Surrogate-model predictions

## ZnGa₂Te₄(100) [I4̄]/RbAu(100) [Pm3̄m]
ML-r2SCAN+rVV10 results
ideal work of separation (W_sep): 1 J/m²